Neither calculated nor measured, every value below is a machine-learned model's estimate of what the named method would find. Some random noise has been added.

Our ML-HSE06 estimate of the binding energy (drop in energy from two distant neutral defects to one neutral pair) for substitutional Li on the Si site directly beside B on the Si sublattice in SiGe, ordered as zinc blende (the real alloy is random) is 0.58 eV.
Using ML-HSE06, we find that the defect-pair binding energy for substitutional Ag on the Si site as a nearest neighbour of an interstitial Na atom in silicon (remark: all defects neutral) is 1.6 eV.
Density functional theory with ML-HSE06 puts the defect-defect binding energy for substitutional Ta on the Ge site adjacent to interstitial B in germanium (remark: all defects neutral) at 1.9 eV.
System: germanium containing Br on a host lattice site and a single Au atom replacing Ge as nearest neighbours; functional: ML-HSE06; neutral-pair binding energy: about 1.7 eV.
For the interstitial-to-cluster binding energy of interstitial Pd attached to the vacancy-dopant cluster Sb2V in silicon (remark: all defects neutral), ML-HSE06 yields 2.94 eV.
Turning to the nearest-neighbour configuration of the Pt interstitial and Ga on the Si sublattice in SiGe, ordered as zinc blende (the real alloy is random), the ML-HSE06 pair dissociation energy (energy needed to split the neutral pair into isolated neutral defects) amounts to about 1.0 eV.
The table lists the ML-HSE06 neutral-pair binding energy for a defect pair in SiGe (F-43m) with Ga at a site normally held by Ge next to an interstitial S atom as 0.3 eV.
Note on the vacancy-centred NAsV cluster in Si: cluster binding energy (isolated neutral vacancy and dopants minus the neutral cluster) with ML-HSE06 is about 4.5 eV.
Applied to the dopant-decorated vacancy B3BiV in silicon, ML-HSE06 gives the vacancy-dopant cluster binding energy (amount by which the neutral cluster lies below all its isolated neutral parts) as 4.1 eV.
If you need the interstitial detachment energy (cost of moving the added interstitial far from the cluster, all species neutral) for the defect in silicon made by adding an interstitial O atom to the Zn2V cluster, ML-HSE06 gives 2.5 eV.
Here the pair binding energy (neutral charge states, negative if unbound) for SiGe with a single N atom replacing Si sitting right next to one Cu atom in place of a host Si atom is given by ML-HSE06 as 1.35 eV.
According to ML-HSE06, the pair dissociation energy (energy needed to split the neutral pair into isolated neutral defects) for substitutional H on the Si site directly beside substitutional Br in silicon equals 3.5 eV.
In the ML-HSE06 description of N occupying one Ge site in the first coordination shell of interstitial N in SiGe, the binding energy (drop in energy from two distant neutral defects to one neutral pair) is 2.8 eV.
We report the ML-HSE06 binding energy (neutral pair relative to its separate neutral parts, positive if bound) for a single Ta interstitial adjacent to Zr at an interstitial site in SiGe (F-43m) as 1.3 eV.
With ML-HSE06, the defect-pair binding energy for Ag at an interstitial site immediately neighbouring one Cl atom in an interstitial position in germanium (remark: all defects neutral) is 0.9 eV.
Using ML-HSE06, we find that the stepwise interstitial binding energy for the complex formed when an extra Co atom between lattice sites joins a complex of one vacancy and one S on adjoining lattice sites in Ge (remark: all defects neutral) is 2.9 eV.
The predicted neutral complex binding energy for SiGe, ordered as zinc blende (the real alloy is random) with an interstitial vanadium atom sitting right next to a single Bi atom replacing Si, using ML-HSE06, is -0.2 eV.
